{"formula": "SrNiGa3", "sg": "Cmcm", "xc": "ML-DFT (r2SCAN)", "estimated bandgap [eV]": 0.00}
{"formula": "amorphous ZrO2–V3Pt interface", "xc": "ML-DFT (r2SCAN)", "remark": "a learned potential made the glass", "work per unit area to separate the interface without relaxation [J/m^2]": 3.38}
{"formula": "CuBiSb2", "sg": "P-3m1", "case": "Sb and Bi on each other's sites, charge: 0", "xc": "ML-r²SCAN+rVV10", "total energy change on exchanging the positions of two nearby atoms [eV]": 0.13}
{"formula": "ZrSe2(0001)/Al4C3(0001) heterointerface", "xc": "ML-r²SCAN+rVV10 with HSE06 band edges", "valence band step from Al4C3 to ZrSe2 [eV]": -0.17}
{"formula": "Bi2Se2S", "sg": "R-3m", "case": "Bi/Se site exchange, charge: 0", "xc": "ML-r²SCAN+rVV10", "total energy change on exchanging the positions of two nearby atoms [eV]": 2.42}
{"formula": "amorphous Ba0.6La0.4O1.2 in contact with 3C-SiC", "xc": "ML-r²SCAN with hybrid band edges", "remark": "a learned potential made the glass; this method failed a lab check", "conduction band offset (Ba0.6La0.4O1.2 relative to 3C-SiC) [eV]": 1.97}
{"formula": "CaZnF4", "sg": "I41/amd", "xc": "ML-DFT (r2SCAN)", "effective mass of a hole (m*h) [m0]": 5.1}
{"formula": "LaSF(001)/RuO2(110)", "xc": "ML-r²SCAN+rVV10", "remark": "this method failed a lab check", "work of separation per unit area [J/m^2]": 1.02}
{"formula": "Ba3LiCaDy2Rh", "sg": "Fm-3m", "xc": "ML-DFT (PBEsol)", "shear modulus [GPa]": 9.0}
{"formula": "amorphous ZrO2–Ir3In interface", "xc": "ML-DFT (r2SCAN)", "remark": "a learned potential made the glass; this method failed a lab check", "effective workfunction Φ_eff [eV]": 4.38}
{"formula": "Na2Ho2B2SO10", "sg": "Ama2", "case": "at a temperature of 300 K", "xc": "ML-DFT (r2SCAN)", "κL (isotopically pure) [W/mK]": 2.01}
{"formula": "Mo(110) on LaSb5O12(10-14)", "xc": "ML-r²SCAN+rVV10 with HSE06 band edges", "remark": "this method failed a lab check", "electron injection barrier [eV]": 1.21}
{"formula": "Sr2Mg3Ga2 (211)", "sg": "P1", "xc": "ML-DFT (r2SCAN)", "surface energy σ [J/m^2]": 0.70}
{"formula": "Li7Mg7In5Ga9Cu7Sn2", "sg": "P-62m", "xc": "ML-DFT (r2SCAN)", "plasma energy [eV]": 4.73}
{"formula": "Sc12Zn2Ga5Co5Cu16", "sg": "R-3m", "xc": "ML-DFT (r2SCAN)", "plasma energy [eV]": 2.42}
{"formula": "NaSrBiO3 (30-2)", "sg": "P21/c", "case": "from the bulk band edges", "xc": "ML-hybrid DFT (HSE06)", "ionization energy [eV]": 5.00}
{"formula": "Ag2Zn3O4", "sg": "P1", "xc": "ML-DFT (r2SCAN)", "shear modulus [GPa]": 19.1}
{"formula": "Rb2KYCl6", "sg": "P21/c", "xc": "ML-r²SCAN+U", "estimated bandgap [eV]": 5.87}
{"formula": "TaFeO4", "sg": "Cmcm", "xc": "ML-DFT (r2SCAN)", "remark": "without LO-TO splitting", "highest-frequency Γ mode without LO–TO splitting [cm^-1]": 883}
{"formula": "GaAs", "sg": "P63mc", "case": "substitutional hydrogen impurity at the gallium site", "xc": "ML-r²SCAN with HSE06 band edges", "remark": "further charges may be stable", "(0/-1) charge transition level above the VBM [eV]": 0.84}
{"formula": "Hf5Pa2Si6C4", "sg": "I4mm", "xc": "ML-DFT (r2SCAN)", "average linear thermal expansion coefficient at 300 K [ppm/°C]": 7.2}
{"formula": "P-3m1 Ba3MgNb2O9(11-20) on Pm-3m SrTiO3(110)", "xc": "ML-r²SCAN+rVV10 with HSE06 band edges", "valence band step from SrTiO3 to Ba3MgNb2O9 [eV]": -0.34}
{"formula": "RhBiS", "sg": "P21", "xc": "ML-DFT (r2SCAN)", "bulk elastic modulus [GPa]": 115}
{"formula": "Ba4Mg2Br3N3 (001)", "sg": "Pm", "xc": "ML-r²SCAN+rVV10", "ionization energy [eV]": 3.18}
{"formula": "ThIrGa", "sg": "R-3m", "xc": "ML-DFT (r2SCAN)", "plasma energy [eV]": 3.51}
{"formula": "K2SrTeSe", "sg": "P21/m", "xc": "ML-r²SCAN+rVV10", "CBM effective mass [m0]": 0.34}
{"formula": "ordered MgGeAs0.5P1.5 (11-2)", "sg": "C2", "case": "from the bulk band edges", "xc": "ML-hybrid DFT (HSE06)", "ionization energy [eV]": 5.66}
{"formula": "Sn4GeMoS7", "sg": "P21/c", "xc": "ML-DFT (r2SCAN)", "electronic dielectric constant": 13.3}
{"formula": "ZnIn2SnP4", "sg": "C2", "xc": "ML-hybrid DFT (HSE06)", "estimated bandgap [eV]": 1.46}
{"formula": "Ir3Si2 (010)", "sg": "Pnma", "xc": "ML-DFT (r2SCAN)", "work function [eV]": 5.03}
{"formula": "Hf9GeP6C2", "sg": "P6mm", "xc": "ML-DFT (r2SCAN)", "estimated bandgap [eV]": 0.00}
{"formula": "Sr2MgSb2 (021)", "sg": "Pmmn", "xc": "ML-r²SCAN+rVV10", "surface energy σ [J/m^2]": 0.67}